Al3 Ba1 Cu2 (#63) by ML-DFT (r2SCAN) => R at λ = 633 nm 58.0 %
Cu1 Sc1 Y6 (#123) by ML-DFT (r2SCAN) => R at λ = 633 nm 55.6 %